In place of calculations or measurements, all entries below give a machine-learned model's estimate of what the named method would yield. Some random noise has been added.

For a system consisting of a Sr_In-Au_In pair in indium monophosphide (InP), the ML-HSE binding energy of the complex (positive = bound) for neutral defects is about 0.4 eV.
Estimated segregation energy (negative when the best interface site is more stable than a site inside the semiconductor) for zinc substituting for Si at the plane of contact between Mo3Ge (A15) and SiGe(110) (remark: an idealized interface) (ML-r²SCAN): -1.4 eV.
With exchange and correlation described by ML-HSE, the binding energy of the complex for neutral pair from neutral constituents (isolated defects minus complex) for the complex formed by gold in an interstitial position and nitrogen in an interstitial position in zinc blende GeSi (chemically ordered alloy) is 1.6 eV.
Note that the ML-HSE E_b for neutral pair from neutral constituents (> 0 is attractive) for a complex of a Br-for-Si substitution and a Ni-for-Ge substitution (Br(Si)–Ni(Ge)) in zinc blende SiGe (ordered mixed crystal) is about 1.96 eV.
Here the best-site segregation energy (interface minus semiconductor interior) for an interface between amorphous Ta0.9Nb0.1O2.5 and Si(100) containing interstitial scandium (remark: an idealized interface; a learned potential made the glass) is given by ML-r²SCAN as about -3.9 eV.
Checked the ML-r²SCAN interfacial segregation energy for one sodium atom in an interstitial position at the buried interface of amorphous PrYO3-covered Ge(100) (remark: an idealized interface; a learned potential made the glass) and got about -1.69 eV.
For a pair made of substitutional Ba and substitutional Re in Si-I, the ML-HSE complex binding energy for neutral defects (isolated defects minus complex) is 2.5 eV.
Q: What is the ML-r²SCAN energy of segregation (dopant at the optimal interface site minus dopant in the semiconductor) for the copper interstitial at the interface of Ca on Si(100) (remark: an idealized interface)? A: -1.5 eV.
Note that the ML-HSE binding energy of the complex (positive means attraction) for neutral pair from neutral constituents for the (Se_O + Zn_i) complex in tetragonal ZrSiO4 (I41/amd) is 0.26 eV.
